Machine-learning estimates, not calculations

Rh(111)/LaGaO₃(100) (orthorhombic perovskite structure) interface by surrogate r2SCAN+rVV10 (remark: this method failed a lab check: a work of adhesion's change between two substrates) -> work of separation 1.6 J/m²
P6/mmm YbSi2(11-21) on Pmmn Cu3Sn(001) by surrogate r2SCAN+rVV10 -> work of separation 1.8 J/m²
film of α-Ga(111) on cubic TiN(100) by surrogate r2SCAN+rVV10 -> work of separation 1.1 J/m²
film of tetragonal PbClF(001) on 4H-CdBr₂(0001) [4H polytype] by surrogate r2SCAN+rVV10 -> work of separation 0.2 J/m²
Pm-3m NdHg(111) on Pbcn Mo2C(010) by surrogate r2SCAN+rVV10 -> work of separation 3.3 J/m²
film of orthorhombic YGe₃(010) on brownmillerite Ba₂In₂O₅(100) by surrogate r2SCAN+rVV10 (remark: this method failed a lab check: work of separation) -> work of separation 3.1 J/m²
film of tetragonal CuGaSe₂(103) on cubic Ge(110) by surrogate r2SCAN+rVV10 -> work of separation 1.4 J/m²
film of fcc Au(111) on rhombohedral CaPdF₆(10-11) by surrogate r2SCAN+rVV10 (remark: this method failed a lab check: work of separation) -> work of separation 1 J/m²
Im-3m Mo(111) on F-43m ZnTe(111)B by surrogate r2SCAN+rVV10 (remark: this method failed a lab check: work of separation) -> work of separation 2.2 J/m²
film of 413 MAX phase AlTi₄N₃(0001) on hexagonal GaS(0001) by surrogate r2SCAN+rVV10 (remark: this method failed a lab check: work of separation) -> work of separation 1.9 J/m²
film of tetragonal Na₂HgO₂(110) on cubic CuI(110) by surrogate r2SCAN+rVV10 -> work of separation 0.3 J/m²
Hf(0001)/Y₂Si₂O₇(110) (thortveitite structure) interface by surrogate r2SCAN+rVV10 (remark: this method failed a lab check: a work of adhesion's change between two substrates) -> work of separation 1.6 J/m²
film of hexagonal Hf(0001) on orthorhombic BaZnOS(110) by surrogate r2SCAN+rVV10 (remark: this method failed a lab check: work of separation) -> work of separation 3.1 J/m²
film of monoclinic Nb₂Se₃(10-1) on cubic Ta₃Al₂C(110) by surrogate r2SCAN+rVV10 -> work of separation 1.9 J/m²
Pnma Cr3C(001) on P63/mmc Zn(0001) by surrogate r2SCAN+rVV10 -> work of separation 3.6 J/m²
film of CsCl-type TbZn(100) on α2-Ti₃Al(10-10) by surrogate r2SCAN+rVV10 -> work of separation 3.2 J/m²
film of β-Mg₂Si(111) on cubic NaCl(100) by surrogate r2SCAN+rVV10 -> work of separation 0.4 J/m²
film of rhombohedral ZnTiO₃(10-14) on rhombohedral GaF₃(10-14) by surrogate r2SCAN+rVV10 -> work of separation 1.7 J/m²
P63/mmc V2GaC(0001) on Cmcm NiB(010) by surrogate r2SCAN+rVV10 -> work of separation 4.7 J/m²
Pm-3n Cr3Si(100) on Pm-3m YMg(111) by surrogate r2SCAN+rVV10 -> work of separation 2.9 J/m²
Pnma ZrPtGe(101) on P42/mnm MoO2(100) by surrogate r2SCAN+rVV10 -> work of separation 2.3 J/m²
film of hexagonal Ru(10-10) on monoclinic NbAs₂(001) by surrogate r2SCAN+rVV10 -> work of separation 4.3 J/m²
film of pyrite-type CuS₂(100) on orthorhombic ZrSi(010) by surrogate r2SCAN+rVV10 -> work of separation 1.7 J/m²
Fm-3m ZrN(100) on Cmc21 Bi2SiO5(100) by surrogate r2SCAN+rVV10 (remark: this method failed a lab check: work of separation) -> work of separation 2.4 J/m²
Fm-3m YSb(100) on R-3m PtCoO2(11-20) by surrogate r2SCAN+rVV10 -> work of separation 2.4 J/m²
film of cubic GaAs(111)A on rhombohedral Sr₂NI(0001) by surrogate r2SCAN+rVV10 -> work of separation 0.5 J/m²
P-3m1 Nd2O2Se(01-11) on P21/c NdS2(100) by surrogate r2SCAN+rVV10 -> work of separation 1.2 J/m²
I4/mcm CuAl2(110) on P6/mmm NbB2(0001) by surrogate r2SCAN+rVV10 -> work of separation 4.1 J/m²
film of hexagonal YCuO₂(11-22) on orthorhombic PbZrO₃(001) by surrogate r2SCAN+rVV10 -> work of separation 1.4 J/m²
Fm-3m LaSe(100) on P-3m1 Mg3Sb2(01-11) by surrogate r2SCAN+rVV10 (remark: this method failed a lab check: work of separation) -> work of separation 0.7 J/m²
P42/mnm TiO2(100) on Cmc21 K2Se3(110) by surrogate r2SCAN+rVV10 -> work of separation 0.4 J/m²
film of cubic FeNi₃(111) on rhombohedral AlF₃(0001) by surrogate r2SCAN+rVV10 (remark: this method failed a lab check: work of separation) -> work of separation 0.6 J/m²